# Values estimated by a neural network for known or invented materials (not first-principles results)

We ran ML-r²SCAN on Zr2Cd3In3 (space group Pmmm, orthorhombic) and found that its bulk modulus is 89 GPa.
We ran ML-HSE06 on Na6O(SeO4)2 (space group Fm-3m, cubic) and found that its ion-clamped dielectric constant is 2.3.
When ML BiOCl supported on NbS2 is calculated with ML-r²SCAN+rVV10 with HSE06 band edges (remark: this method failed a lab check), the electron Schottky barrier is 1.6 eV.
We ran ML-DD-r²SCANH on Sr3Ac4Y6Te12S6 (space group Pnma, orthorhombic) and found that its estimated band gap is 1.7 eV.
When the Ti4AlC2(210) surface (space group Cmcm, orthorhombic) is calculated with ML-r²SCAN, the γ_surf is 2.1 J/m2.
We ran ML-r²SCAN on the (110) surface of Pd2ScSn (space group Cmcm) and found that its γ_surf is 1.3 J/m2.
We ran an ML model of a dielectric-dependent hybrid+SOC on the junction between SrZrO3 and BaxPb1−xZrO3 (x = 0.5), coherently strained to (001)-oriented KNbO3 (remark: this method failed a lab check) and found that its conduction band offset E_c(Ba0.5Pb0.5ZrO3) − E_c(SrZrO3) is -0.8 eV.
When Be vacancy migration in chalcopyrite BeGeP2 (ion charge: 2, path: the easiest) is calculated with ML-r²SCAN on a learned potential's paths, the activation barrier for hopping is 2.2 eV.
When Lu11Os14Ta4B2O20 (space group P4/mmm) is calculated with ML-r²SCAN, the modulus of rigidity (G) is 114 GPa.
We ran an ML model of the study of a defect (r²SCAN, against HSE06's band edges) on interstitial H in ZnBe4Te5 (space group Cmc21) (remark: further charges may be stable) and found that its ΔE_f of the defect at midgap under optimal growth conditions for its formation is 1.5 eV.
When Be3Zr on amorphous ZrO2 is calculated with ML-r²SCAN (remark: a learned potential made the glass; this method failed a lab check), the effective metal work function is 3.8 eV.
We ran ML-r²SCAN on Sr6GaZn (space group Amm2, orthorhombic) and found that its plasma frequency ω_p is 2.0 eV.
When the NaCl(210) surface (space group Fm-3m, cubic) (from the bulk band edges) is calculated with ML-HSE06, the ionization potential (IP) is 7.6 eV.
We ran ML-r²SCAN on Bi2Se (space group P-3m1, trigonal) and found that its bulk modulus is 29 GPa.
We ran ML-HSE06 on O-site Ta in Li2O2 (space group Pnnm, orthorhombic) (remark: further charges may be stable) and found that its (+1/0) thermodynamic transition level above the valence band edge is 2.6 eV.
We ran ML-HSE06+SOC on In0.9375Al0.0625As0.875Sb0.125/In0.625Ga0.375As on GaSb(001) (remark: this method failed a lab check) and found that its valence band offset E_v(In0.9375Al0.0625As0.875Sb0.125) − E_v(In0.625Ga0.375As) is 0.0 eV.
When Ca2GdRuO6 (space group Pc) is calculated with ML-r²SCAN, the formation enthalpy is -2.7 eV/atom.
When largely disordered CrHf on amorphous ZrO2 is calculated with ML-r²SCAN (remark: a learned potential made the glass), the unrelaxed work of separation is 4.6 J/m2.
When MgZn3Ag3Ge2P4Pt2 (space group C2, monoclinic) is calculated with ML-r²SCAN, the plasma frequency ω_p is 3.0 eV.
We ran ML-r²SCAN on a single hafnium impurity atom in Ge (space group Im-3m, cubic) and found that its enthalpy of solution from the pure element is 0.3 eV.
We ran ML-r²SCAN on the Ti(Fe) alloy at 900 K and found that its Gibbs free energy of grain boundary segregation is -0.4 eV.
We ran ML-r²SCAN with HSE06 band edges on ZnO(000-1) contacted by Ti4P3 (remark: this method failed a lab check) and found that its electron Schottky barrier is 0.1 eV.
When an Au vacancy in Mg3AuGaO6 (space group R3m, rhombohedral) is calculated with ML-HSE06 (remark: further charges may be stable), the (+1/0) thermodynamic transition level above the valence band edge is 0.6 eV.
When the junction between CaxPb1−xSnO3 (x = 0.5) and SrxCa1−xSnO3 (x = 0.5), coherently strained to (001)-oriented SrTiO3 is calculated with an ML model of a dielectric-dependent hybrid+SOC (remark: this method failed a lab check), the valence band offset E_v(Ca0.5Pb0.5SnO3) − E_v(Sr0.5Ca0.5SnO3) is 1.6 eV.